According to ML-r2SCAN+rVV10 with HSE06 band edges, the tetragonal Ba₂ZnN₂(001)/tetragonal CuGaS₂(110) heterointerface has a valence offset (film less substrate) of 1.2 eV.